Approximate values: calculated results with some random noise added.

In this work, the conduction band offset ΔE$_c$ (positive if lower in WSe$_2$) for monolayer Ca(OH)$_2$ stacked on monolayer WSe$_2$ at the approximate r²SCAN+rVV10 with HSE06 band edges level is 2.31 eV.
Approximate r²SCAN+rVV10 with HSE06 band edges | monolayer BiITe stacked on monolayer GaS | conduction band offset ΔE$_c$ (positive if lower in GaS) | about -1.39 eV
Density functional theory with approximate r²SCAN+rVV10 with HSE06 band edges puts the conduction band offset ΔE$_c$ (positive if lower in Mo$_{0.25}$W$_{0.75}$Te$_2$) for SnS2 on Mo0.25W0.75Te2 (remark: unreliable, as it has next to no gap) at -1.86 eV.
Applied to monolayer HfS$_3$ stacked on monolayer GaS, approximate r²SCAN+rVV10 with HSE06 band edges gives the conduction band offset ΔE$_c$ (positive if lower in GaS) as -1.47 eV.
The conduction band offset ΔE$_c$ (positive if lower in GaS) obtained with approximate r²SCAN+rVV10 with HSE06 band edges for monolayer Cu$_2$WS$_4$ stacked on monolayer GaS is about -0.5 eV.
If approximate r²SCAN+rVV10 with HSE06 band edges is used for PtS2 on Mo0.5W0.5Te2, the resulting conduction band offset ΔE$_c$ (positive if lower in Mo$_{0.5}$W$_{0.5}$Te$_2$) is about -0.77 eV.
For reference, the approximate r²SCAN+rVV10 with HSE06 band edges conduction band offset ΔE$_c$ (positive if lower in ZrS$_2$) for SbI3 on ZrS2 is 1.2 eV.
For monolayer PtO$_2$ stacked on monolayer GeBi$_2$Te$_4$, the conduction band offset ΔE$_c$ (positive if lower in GeBi$_2$Te$_4$) at the approximate r²SCAN+rVV10 with HSE06 band edges level of theory is 0.41 eV.
Question: For monolayer BiOCl stacked on monolayer HfNBr, what is the conduction band offset ΔE$_c$ (positive if lower in HfNBr) in approximate r²SCAN+rVV10 with HSE06 band edges? Answer: about -0.47 eV.
Within approximate r²SCAN+rVV10 with HSE06 band edges, the conduction band offset ΔE$_c$ (positive if lower in MoSSe) for PtSTe on MoSSe comes to -0.3 eV.
System: InOBr on WSe2; functional: approximate r²SCAN+rVV10 with HSE06 band edges; conduction band offset ΔE$_c$ (positive if lower in WSe$_2$): about -0.37 eV.
Checked the approximate r²SCAN+rVV10 with HSE06 band edges conduction band offset ΔE$_c$ (positive if lower in Mo$_{0.25}$W$_{0.75}$Se$_2$) for monolayer WSe$_2$ stacked on monolayer Mo$_{0.25}$W$_{0.75}$Se$_2$ and got about -0.16 eV.
Checked the approximate r²SCAN+rVV10 with HSE06 band edges conduction band offset ΔE$_c$ (positive if lower in WSSe) for monolayer CdCl$_2$ stacked on monolayer WSSe and got 0.1 eV.
Question: For Mo0.5W0.5S2 on MoSe2, what is the conduction band offset ΔE$_c$ (positive if lower in MoSe$_2$) in approximate r²SCAN+rVV10 with HSE06 band edges? Answer: -0.1 eV.
We report the approximate r²SCAN+rVV10 with HSE06 band edges conduction band offset ΔE$_c$ (positive if lower in GaS) for monolayer CdCl$_2$ stacked on monolayer GaS as about 0.35 eV.
